These calculated values have been blurred a little, so none is exact

| Compound | Symmetry | Case | Method | Remark | Result |
|---|---|---|---|---|---|
| monoclinic HfO2 | P21/c | S substituting for O adjacent to substitutional S on the O site | approximate HSE06 | a level of S_O–S_O may be missing | transition level above valence band (+2/0) 2.71 eV |
| hexagonal La2O3 | - | complex of an Al_La substitution and substitutional N on the O sublattice | approximate HSE06 | - | binding energy associated with Al_La(0) + N_O(-1) → Al_La–N_O(-1) 0.36 eV |
| zinc-blende CdTe | - | Ga_Cd-V_Te pair | approximate HSE06 | - | binding energy of the -1 complex 0.9 eV |
| zinc-blende InP | F-43m | one Se atom in place of a host P atom and Be substituting for In side by side | approximate HSE06 | - | binding energy (positive if they attract) (Fermi level at the conduction band's bottom) 0.39 eV |